Q: What does ML-r2SCAN+U give for NiGa2WO6 (#15)?
A: The logarithmic derivative of the magnetic moment with respect to volume is 0.1.

Task: estimate the ML-r2SCAN meta-GGA result for Sc2CaRh3 (Cmmm).
Answer: longitudinal sound velocity 5.2 km s⁻¹